Estimates from a network trained on simulations for known or invented materials.

| Compound | Symmetry | Functional | Ionization potential (IP) [eV] |
|---|---|---|---|
| laurionite-type BaHIO(100) surface | - | ML-r2SCAN meta-GGA | 5.90 |
| Hf₂N₃O₂Ta(001) surface | Cmcm, #63 | ML-r2SCAN meta-GGA | 5.26 |
| CuLuS₃Sr(101) surface | Pnma, #62 | ML-r2SCAN meta-GGA | 4.80 |
| Al₃Fe₂O₂₅Si₅Y₅(001) surface | P1̄, #2 | ML-r2SCAN meta-GGA | 6.14 |